Surrogate-model predictions

4H-SiC, F_C-Mg_Si complex | estimated HSE06 | binding energy (positive if they attract) (F_C(+1) + Mg_Si(-2) → F_C–Mg_Si(-1)): 2.83 eV